* Mn3TeO8 in C2/m, no. 12: ML-r²SCAN+U hole mass 2.8 m_e
* KAl(SeO4)2 in P-3m1, no. 164: ML-r²SCAN hole mass 3.2 m_e
* Fr2Cs2Li2GaF9 in C2221, no. 20: ML-r²SCAN hole mass 12 m_e
* huntite-type NdAl3(BO3)4: ML-r²SCAN hole mass 7 m_e
* Sr4ZnTiTa2O12 in P4/mmm, no. 123: ML-r²SCAN hole mass 1.1 m_e
* Pr2Mn2O7 in Fdd2, no. 43: ML-r²SCAN hole mass 4 m_e
* Hg3H8C12Br6Cl6O4 in C2/m: ML-r²SCAN+rVV10 hole mass 4 m_e
* Pb3Sb4O9 in R3c, no. 161: ML-r²SCAN hole mass 4 m_e